Machine-learning estimates, not calculations

ML-HSE06 predicts that C at the O position complexed with Li at the Sn position in cassiterite (tin(IV) oxide) has a binding energy (positive if they attract) (Fermi level at mid-gap) of 6.99 eV.
ML-HSE06 predicts that N at the As position complexed with Ta at the Ga position in zinc blende gallium monoarsenide (F-43m) has a binding energy (positive if they attract) (N_As(0) + Ta_Ga(+1) → N_As–Ta_Ga(+1)) of 0.21 eV.
surrogate HSE06 predicts that N on O's site next to Zn on Si's site in α-quartz SiO2 (P3221) has a binding energy (positive if they attract) (N_O(+1) + Zn_Si(+1) → N_O–Zn_Si(+2)) of 3.87 eV.
ML-estimated HSE06 gives N at the S position complexed with Si at the S position in 2H-tungsten(IV) sulfide a binding energy (positive if they attract) (between neutral defects) of 0.67 eV.
ML-estimated HSE06 predicts that Zr at the Ga position complexed with interstitial N in β-gallium sesquioxide (C2/m) has a binding energy (positive if they attract) (Fermi level at the host's own trapped hole's level) of -0.98 eV.
ML-predicted HSE06 gives interstitial F complexed with interstitial Li in monoclinic zirconium(IV) oxide a binding energy (positive if they attract) (Fermi level at mid-gap) of 0.65 eV.
ML-predicted HSE06 gives substitutional Be complexed with interstitial Cu in diamond (carbon) a binding energy (positive if they attract) (between neutral defects) of 5.54 eV.
estimated HSE06 predicts that Sb at the Si position complexed with interstitial F in 4H-carborundum (P6_3mc) has a binding energy (positive if they attract) (between neutral defects) of 3.73 eV.
ML-predicted HSE06 gives Na on Ga's site next to a vacancy of N in wurtzite GaN (P63mc) a binding energy (positive if they attract) (Na_Ga(0) + v_N(+1) → Na_Ga–v_N(+1)) of 3.04 eV.
ML-estimated HSE06 gives Fe at the Al position complexed with Mg at the Al position in sapphire (aluminum(III) oxide) a binding energy (positive if they attract) (between neutral defects) of 1.1 eV.
ML-predicted HSE06 gives As at the Te position complexed with interstitial K in zinc blende cadmium(II) telluride a binding energy (positive if they attract) (As_Te(-1) + K_i(+1) → As_Te–K_i(0)) of 0.5 eV.
surrogate HSE06 predicts that N on O's site next to interstitial K in α-quartz GeO2 (P3121) has a binding energy (positive if they attract) (N_O(+1) + K_i(+1) → N_O–K_i(+2)) of -0.66 eV.
ML-predicted HSE06 gives Na at the Hf position complexed with Ti at the Hf position in orthorhombic hafnium(IV) oxide (Pca2_1) a binding energy (positive if they attract) (Na_Hf(-1) + Ti_Hf(0) → Na_Hf–Ti_Hf(-1)) of 0.57 eV.
estimated HSE06 gives a vacancy of B next to interstitial Cr in h-BN (P63/mmc) a binding energy (positive if they attract) (v_B(-1) + Cr_i(+2) → v_B–Cr_i(+1)) of 5.72 eV.
ML-HSE06 gives P on La's site next to Zr on La's site in hexagonal La2O3 (P-3m1) a binding energy (positive if they attract) (between neutral defects) of 0.63 eV.
estimated HSE06 gives Ta at the Zn position complexed with Te at the O position in monoclinic indium gallium zinc oxide (P2/m) (alloy in an ordered configuration) a binding energy (positive if they attract) (Ta_Zn(+3) + Te_O(+2) → Ta_Zn–Te_O(+5)) of -1.15 eV.
ML-predicted HSE06 predicts that C at the Al position complexed with Li at the Al position in wurtzite aluminium nitride has a binding energy (positive if they attract) (C_Al(+1) + Li_Al(+1) → C_Al–Li_Al(+2)) of 1.04 eV.
ML-HSE06 predicts that C at the Si position complexed with interstitial vanadium in sinoite (disilicon dinitride oxide) has a binding energy (positive if they attract) (C_Si(0) + vanadium_i(+3) → C_Si–vanadium_i(+3)) of 1.64 eV.
estimated HSE06 predicts that Pd on Si's site next to Ti on Si's site in diamond cubic Si (Fd-3m) has a binding energy (positive if they attract) (Pd_Si(+2) + Ti_Si(0) → Pd_Si–Ti_Si(+2)) of 0.5 eV.
ML-HSE06 gives Sb on Si's site next to Ta on Si's site in zinc-blende SiGe (F-43m) (an ordered alloy) a binding energy (positive if they attract) (between neutral defects) of 0.35 eV.
surrogate HSE06 gives In on Sn's site next to La on Sn's site in α-SnO (P4/nmm) a binding energy (positive if they attract) (between neutral defects) of 0.89 eV.
ML-predicted HSE06 predicts that In at the Si position complexed with Ti at the Si position in beta-trisilicon tetranitride has a binding energy (positive if they attract) (between neutral defects) of 0.11 eV.
ML-estimated HSE06 predicts that Be on Ce's site next to Ti on Ce's site in ceria (CeO2) (Fm-3m) has a binding energy (positive if they attract) (between neutral defects) of 0.71 eV.
surrogate HSE06 gives Ca at the Hf position complexed with N at the O position in monoclinic ordered Hf0.5Zr0.5O2 (Pc) (alloy in an ordered configuration) a binding energy (positive if they attract) (Fermi level at the host's own trapped hole's level) of 0.62 eV.
ML-HSE06 gives interstitial Li complexed with interstitial Ni in cubic boron monoarsenide a binding energy (positive if they attract) (Li_i(+1) + Ni_i(0) → Li_i–Ni_i(+1)) of 0.14 eV.
ML-estimated HSE06 predicts that Cl at the O position complexed with interstitial Mn in wurtzite zinc monoxide has a binding energy (positive if they attract) (Cl_O(+1) + Mn_i(+2) → Cl_O–Mn_i(+3)) of -1.28 eV.
estimated HSE06 predicts that Te at the As position complexed with Zr at the Ga position in CuAu-I ordered In0.5Ga0.5As (P-4m2) (alloy in an ordered configuration) has a binding energy (positive if they attract) (Te_As(+1) + Zr_Ga(+1) → Te_As–Zr_Ga(+2)) of -0.32 eV.
ML-predicted HSE06 predicts that In at the Mg position complexed with an O interstitial in cubic magnesium monoxide (Fm-3m) has a binding energy (positive if they attract) (In_Mg(+1) + O_i(0) → In_Mg–O_i(+1)) of -0.22 eV.
ML-predicted HSE06 predicts that Ga at the P position complexed with Na at the In position in zinc blende indium monophosphide (F-43m) has a binding energy (positive if they attract) (Ga_P(+2) + Na_In(0) → Ga_P–Na_In(+2)) of 2.9 eV.
ML-HSE06 predicts that C at the La position complexed with C at the La position in rhombohedral lanthanum aluminium oxide has a binding energy (positive if they attract) (C_La(+2) + C_La(+2) → C_La–C_La(+4)) of 1.55 eV.